KZnP3O9 (R32, rhombohedral) by ML-r²SCAN -> shear modulus 31.7 GPa
CaY2Ge4O12 (P4/nbm, tetragonal) by ML-r2SCAN+rVV10 -> formation energy -2.65 eV per atom
Ca8Pd7AlBi8 (F-43m, cubic) by ML-r²SCAN -> predicted band gap 0.00 eV
Ag4V2O7 (C2/c) by ML-r²SCAN -> formation energy -1.48 eV per atom
Rb6MgSe4 (P63mc, hexagonal), (10-10) slab, from the bulk band edges by ML-r2SCAN+rVV10 -> ionization potential 2.83 eV
cubic GaN(100)/Gd2O3(110) heterojunction by ML-r2SCAN+rVV10 with HSE06 band edges (remark: 4f levels left out) -> valence offset (film less substrate) 1.61 eV
In3Sn3Bi2As2Se5 (P21/m, monoclinic) by ML-r2SCAN+rVV10 -> bulk modulus 39.0 GPa
Al–Si–Ge–Y–O glass (27.2 at.% Al, 5.4 at.% Si, 3.1 at.% Ge, 2.7 at.% Y and 61.7 at.% O) by ML-r²SCAN (remark: a learned potential made the glass) -> static dielectric constant 8.6